* pseudobrookite-type tantalum(V) nitride (110) covered by antimony(0001): ML-r2SCAN+rVV10 (remark: this method failed a lab check) work of separation 0.48 J/m2
* Ge$_{2}$Ru$_{3}$W in P4/mmm, No. 123, (212)-oriented surface: ML-r2SCAN γ$_{surf}$ 1.97 J/m2